Surrogate-model predictions

C [Fd-3m], Be on C's site next to interstitial Na by ML-HSE (remark: shallow levels aren't counted) => (0/-1) defect level below the bottom of the conduction band 3.86 eV
InP, (P_{In} + B_{In}) complex by estimated HSE (remark: shallow levels aren't counted) => (+2/+1) defect level above the top of the valence band 0.9 eV
ZrHfO4 [Pc], (Sc_{Hf} + Ga_{Hf}) complex, atomically ordered alloy by surrogate HSE (remark: shallow levels aren't counted) => (-2/-4) defect level below the bottom of the conduction band 0.17 eV
rutile TiO2, (V_{O} + O_{Ti}) complex by ML-estimated HSE (remark: shallow levels aren't counted) => (+1/0) defect level above the top of the valence band 2.52 eV
diamond cubic Si [Fd-3m], Cl on Si's site next to S on Si's site by ML-predicted HSE => binding energy E_b for Fermi level at the conduction band minimum (energy released on pairing) 2.7 eV
beta-Ga2O3 [C2/m], interstitial Li next to interstitial Na by estimated HSE => binding energy E_b for Li_{i}^• + Na_{i}^• ⇌ (Li_{i}-Na_{i})^•• (energy released on pairing) -0.19 eV
monoclinic ZrO2, (Mo_{Zr} + B_{Zr}) complex by surrogate HSE (remark: shallow levels aren't counted) => (-2/-3) defect level below the bottom of the conduction band 0.15 eV
SiC [P63mc], S migration by the vacancy mechanism, 4H, on Si's site, paired with a vacancy of Si, charge +2 by estimated HSE => migration barrier 6.08 eV
monoclinic HfO2 [P2_1/c], (Nb_{Hf} + In_{Hf}) complex by ML-estimated HSE => binding energy E_b for In_{Hf}′ + Nb_{Hf}′ ⇌ (In_{Hf}-Nb_{Hf})′′ (energy released on pairing) -0.16 eV
A-La2O3, (Mg_{La} + Hf_{La}) complex by surrogate HSE => binding energy E_b for Hf_{La}′ + Mg_{La}′ ⇌ (Hf_{La}-Mg_{La})′′ (energy released on pairing) 0.24 eV
alpha-quartz SiO2 [P3221], Ga on Si's site next to interstitial vanadium (V, which isn't a vacancy) by surrogate HSE => binding energy E_b for Ga_{Si}′ + vanadium_{i}^× ⇌ (Ga_{Si}-vanadium_{i})′ (energy released on pairing) 0.49 eV
AlN [P63mc], Ta migration by the interstitial mechanism, wurtzite, charge +3 by estimated HSE => migration barrier 1.76 eV
GaN, (Li_{i} + V_{N}) complex by ML-predicted HSE (remark: shallow levels aren't counted) => (+1/0) defect level above the top of the valence band 2.41 eV
zinc-blende GaAs [F-43m], Se on As's site next to interstitial Cr by estimated HSE => binding energy E_b for Fermi level at the valence band maximum (energy released on pairing) -0.42 eV
α-Al2O3 [R-3c], (V_{O} + Sr_{Al}) complex by ML-predicted HSE => binding energy E_b for Sr_{Al}′ + V_{O}^• ⇌ (Sr_{Al}-V_{O})^× (energy released on pairing) 2.21 eV
Ge, (Ni_{i} + Cu_{i}) complex by ML-estimated HSE => binding energy E_b for Cu_{i}^• + Ni_{i}^× ⇌ (Cu_{i}-Ni_{i})^• (energy released on pairing) 0.11 eV
2H-WS2 [P6_3/mmc], (O_{i} + Zr_{W}) complex by ML-predicted HSE => binding energy E_b for Zr_{W}^× + O_{i}^× ⇌ (Zr_{W}-O_{i})^× (energy released on pairing) 0.74 eV
rhombohedral LaAlO3 [R-3c], Sr on La's site next to interstitial C by ML-predicted HSE => binding energy E_b for Sr_{La}′ + C_{i}′′ ⇌ (Sr_{La}-C_{i})′′′ (energy released on pairing) -0.16 eV
BAs [F-43m], Pd migration by the interstitial mechanism, zinc-blende, charge +2 by ML-r²SCAN => migration barrier 1.56 eV
beta-Si3N4, (Al_{Si} + Al_{Si}) complex by surrogate HSE => binding energy E_b for Al_{Si}′ + Al_{Si}′ ⇌ (Al_{Si}-Al_{Si})′′ (energy released on pairing) -0.75 eV
InGaAs2 [P-4m2], F migration by the vacancy mechanism, ordered zinc-blende, on As's site, paired with a vacancy of As, charge +1 by ML-r²SCAN => migration barrier 2.35 eV
cubic Y2O3 [Ia-3], Ag on Y's site next to Mg on Y's site by ML-predicted HSE => binding energy E_b for Fermi level at the conduction band minimum (energy released on pairing) -0.31 eV
2H-MoS2, (Na_{i} + Mg_{Mo}) complex by estimated HSE => binding energy E_b for Mg_{Mo}′′′ + Na_{i}^• ⇌ (Mg_{Mo}-Na_{i})′′ (energy released on pairing) 1.34 eV
ZnO, interstitial arsenic diffusion, q = +5 by ML-predicted r²SCAN => migration barrier 1.97 eV
c-BN, (F_{i} + Ge_{B}) complex by ML-predicted HSE => binding energy E_b for neutral pair from neutral constituents (energy released on pairing) 5.61 eV
CdTe, interstitial chromium diffusion, q = 0 by surrogate HSE => migration barrier 0.6 eV
ceria (CeO2), complex of an yttrium-for-cerium substitution and an iron-for-cerium substitution by surrogate HSE (remark: shallow levels aren't counted) => (+1/0) defect level below the bottom of the conduction band 2.67 eV